Estimates from a network trained on simulations for known or invented materials (not calculations).

crystal; method; remark; result
GaSb/InAlP (In content 31.25%) heterojunction on a (110) In0.375Ga0.625As substrate; ML-HSE06 + spin-orbit coupling; this method failed a lab check; CBO (In0.3125Al0.6875P relative to GaSb) 0.01 eV
Al0.3125Ga0.6875As0.75P0.25/AlAs on In0.3125Ga0.6875P(001); ML-HSE06 + spin-orbit coupling; this method failed a lab check; CBO (AlAs relative to Al0.3125Ga0.6875As0.75P0.25) -0.36 eV
In0.125Al0.6875Ga0.1875As/InGaP (In content 37.5%) heterojunction on a (001) GaP0.625Sb0.375 substrate; ML-HSE06 + spin-orbit coupling; this method failed a lab check; CBO (In0.375Ga0.625P relative to In0.125Al0.6875Ga0.1875As) -0.11 eV
In0.1875Al0.8125P/InP0.875Sb0.125 on InP(001); ML-HSE06 + spin-orbit coupling; this method failed a lab check; CBO (InP0.875Sb0.125 relative to In0.1875Al0.8125P) -0.19 eV
AlAs/In0.625Ga0.375P on AlAs(001); ML-HSE06 + spin-orbit coupling; this method failed a lab check; CBO (In0.625Ga0.375P relative to AlAs) -0.12 eV
InAsSb (Sb content 12.5%)/GaSb heterojunction on a (110) GaAs0.3125Sb0.6875 substrate; ML-HSE06 + spin-orbit coupling; this method failed a lab check; CBO (GaSb relative to InAs0.875Sb0.125) 0.88 eV
AlGaAs (Al content 12.5%)/Al0.375Ga0.625As0.1875P0.8125 heterojunction on a (001) GaAs substrate; ML-HSE06 + spin-orbit coupling; this method failed a lab check; CBO (Al0.375Ga0.625As0.1875P0.8125 relative to Al0.125Ga0.875As) -0.06 eV
ZnSe/Cd0.0625Mg0.9375S on Si0.875Sn0.125(001); ML-HSE06 + spin-orbit coupling; this method failed a lab check; CBO (Cd0.0625Mg0.9375S relative to ZnSe) 0.47 eV
ZnTe/ZnSeTe (Te content 93.75%) heterojunction on a (001) ZnTe substrate; ML-HSE06 + spin-orbit coupling; this method failed a lab check; CBO (ZnSe0.0625Te0.9375 relative to ZnTe) -0.10 eV
AlGaN (Al content 37.5%)/In0.1875Al0.375Ga0.4375N heterojunction on a (0001) AlN substrate; ML-HSE06 + spin-orbit coupling; this method failed a lab check; CBO (In0.1875Al0.375Ga0.4375N relative to Al0.375Ga0.625N) -0.64 eV
AlP/ZnS0.25Se0.75 on GaAs(110); ML-HSE06 + spin-orbit coupling; this method failed a lab check; CBO (ZnS0.25Se0.75 relative to AlP) 0.06 eV
Si0.5625Ge0.34375Sn0.09375/SiSn (Sn content 3.125%) heterojunction on a (001) Si0.4375Ge0.5625 substrate; ML-HSE06 + spin-orbit coupling; this method failed a lab check; CBO (Si0.96875Sn0.03125 relative to Si0.5625Ge0.34375Sn0.09375) -0.38 eV